README: all listed values are machine-learned estimates of what the stated method would give and should not be cited as calculations or measurements. Some random noise has been added.

We report the estimated HSE06 binding energy (positive if they attract) (between neutral defects) for the complex formed by a Sb substitutional on As and a Te substitutional on As in GaAs as 0.0 eV.
For reference, the estimated HSE06 E_bind (neutral defects, isolated defects minus complex) for Re on Zr's site next to interstitial S in monoclinic ZrO2 (P21/c) is 1.42 eV.
The estimated HSE06 number for the binding energy (positive if they attract) (between neutral defects) of the vacancy–gold complex ($\mathrm{v_{O}}$–$\mathrm{Au_{i}}$) in B4 ZnO is 3.8 eV.
For reference, the estimated HSE06 pair binding energy for neutral defects (> 0 is attractive) for a tungsten–lanthanum defect pair (W_{i}–La_{Ga}) in wurtzite gallium mononitride (P6_3mc) is 0.8 eV.
Note on Ag_Ge-Ru_i in α-quartz GeO2: binding energy of the complex (positive means attraction) for neutral defects with estimated HSE06 is 6.4 eV.
Density functional theory with estimated HSE06 puts the E_bind (positive means attraction) for neutral pair from neutral constituents for a bismuth atom occupying an oxygen lattice site complexed with a palladium atom occupying an aluminum lattice site in rhombohedral LaAlO₃ (No. 167) at 1.55 eV.
Our estimated HSE06 estimate of the binding energy (positive if they attract) (between neutral defects) for a vacancy of C next to Pd on C's site in C (Fd-3m) is about 8.8 eV.
Question: For Bi<sub>C</sub>-Zn<sub>Si</sub> in 4H-SiC, what is the binding energy of the complex for neutral pair from neutral constituents (positive = bound) in estimated HSE06? Answer: 3.8 eV.
Evaluating the E<sub>bind</sub> (> 0 is attractive) for neutral pair from neutral constituents for the Au<sub>i</sub>-O<sub>i</sub> complex in 2H-molybdenum disulfide (P6<sub>3</sub>/mmc) with estimated HSE06 gives 0.7 eV.
System: the Cu–Sb complex (Cu_i–Sb_O) in rhombohedral perovskite lanthanum aluminum oxide; functional: estimated HSE06; binding energy (positive if they attract) (between neutral defects): 3.4 eV.
The predicted binding energy (positive if they attract) (between neutral defects) for the complex formed by a platinum atom occupying a titanium lattice site and a titanium monovacancy in anatase (O₂Ti), using estimated HSE06, is 0.57 eV.
The estimated HSE06 value of the complex binding energy (> 0 is attractive) for neutral defects for O_{i}–La_{Zr} in monoclinic ZrO2 is about 0.7 eV.
With the estimated HSE06 functional, the pairing energy (neutral defects, > 0 is attractive) for B$_\text{i}$-Pd$_\text{i}$ in zinc-blende gallium arsenide works out to 1.59 eV.
[estimated HSE06] The E_bind for neutral pair from neutral constituents (isolated defects minus complex) for a Li atom occupying a W lattice site adjacent to a Na interstitial in 2H-tungsten diselenide is 1.4 eV.
The table lists the estimated HSE06 binding energy (positive if they attract) (between neutral defects) for a Sb<sub>Zr</sub>-Sr<sub>Zr</sub> pair in monoclinic ZrO<sub>2</sub> as 4.21 eV.
Estimated HSE06 binding energy of the complex (positive means attraction) for neutral pair from neutral constituents for a defect pair of interstitial ruthenium and interstitial vanadium in cubic yttrium oxide: about 1.58 eV.
The entry for a vacancy–oxygen defect pair (V_Ca–O_i) in fluorite CaF2 records the estimated HSE06 binding energy (positive if they attract) (between neutral defects) as 2.8 eV.
